compound & symmetry & system & method & remark & result \\
\hline
LiMg3BiTe2 & Ama2 & - & ML-r2SCAN+rVV10 & - & mean lattice thermal conductivity with one isotope of each element at 300 K by the Boltzmann equation in r2SCAN 2.8 W/(m K) \\
monolayer WSi2N4 on Sn(101) & - & - & ML-r2SCAN+rVV10 with HSE06 band edges & this method failed a lab check & electron barrier 1.1 eV \\
tetragonal BaCu2O2(001) covered by cubic Li2Se(111) & - & - & ML-r2SCAN+rVV10 with HSE06 band edges & - & valence offset (film less substrate) -0.4 eV \\
δ-NbN(100) on monoclinic Ta2O5(110) & - & - & ML-r2SCAN+rVV10 with HSE06 band edges & this method failed a lab check & electron barrier 0.7 eV \\
LaGaxLu1−xO3 (x = 0.75)–CaSnO3 heterointerface on a (001) SrTiO3 substrate & - & - & an ML model of a dielectric-dependent hybrid + SOC & this method failed a lab check & electron barrier from the first layer into the second -2.1 eV \\
Ta5Nb5Pd6 & P-1, #2 & - & ML-DFT (r2SCAN) & - & mean linear thermal expansion at 300 K 8 ppm/K \\
bilayer of Zn2Au2O5 & - & - & ML-r2SCAN+rVV10 & this method failed a lab check & work of separation 0.45 J/m² \\
(041)-oriented Ti8Al3 surface & C2/m, #12 & - & ML-RPBE & - & adsorption energy of COOH by RPBE -2.4 eV \\
Mo2Te3 & C2/c, #15 & - & ML-DFT (r2SCAN) & - & shear modulus 32 GPa \\
Ca3FeO4 & Cm, #8 & - & ML-DFT (r2SCAN) & without LO-TO splitting & highest zone-center phonon 555 cm-1 \\
VGaAl2 & I-4m2, #119 & - & ML-DFT (r2SCAN) & - & formation energy -0.3 eV/atom \\
amorphous Si80Ta12Ti8 oxide & - & - & ML-r2SCAN+rVV10 & a learned potential made the glass & density 2.9 g/cm³ \\
PbRu2O6 & P-31m, #162 & - & ML-DFT (r2SCAN) & - & electron effective mass 1.7 m_e \\
(101)-oriented CoGeAsO6 surface & C2/c, #15 & from the bulk band edges & ML-r2SCAN+U & - & ionization potential 7.8 eV \\
Sc6CoCu3Sb3 & C2/m & - & ML-DFT (r2SCAN) & - & plasma frequency 1.9 eV \\
bilayer of Ga2Te5 & - & - & ML-r2SCAN+rVV10 & this method failed a lab check & work of separation 0.28 J/m² \\